Predictions of a model fitted to DFT (not first-principles results):

We ran ML-r2SCAN+U on a neutral oxygen vacancy (V_O) in Bi5 Fe5 O25 Si3 Ti2 in P-1 and found that its vacancy-induced change in total magnetic moment is 0.001 μ_B.